F7PuRb3 in Cm | ML-hybrid DFT (HSE06) | estimated band gap: 4.11 eV